Output of a DFT surrogate for possibly hypothetical materials.

ML-r2SCAN predicts that AuIr deposited on ZrO2 (remark: a learned potential made the glass; this method failed a lab check) has an effective workfunction Φ_eff of 4.8 eV.